formula & symmetry & theory & remark & result \\
\hline
amorphous Co39Ti32Si29 oxide & - & ML-r2SCAN+rVV10 & a learned potential made the glass & mass per unit volume 3.7 g cm⁻³ \\
Ta-Ga compound TaGa$_{3}$ & Pm-3m & ML-r2SCAN & - & average linear thermal expansion coefficient at 300 K 15 10⁻⁶/K \\